Values estimated by a neural network for possibly hypothetical materials:

* tetragonal Y2MgGa2 in P4/mbm, #127: ML-r²SCAN R(650 nm) 53.7 %
* Ti6In3Si6Sn2As3Pd6 in Pnma: ML-r²SCAN vibrational free energy at 600 K -135 meV per atom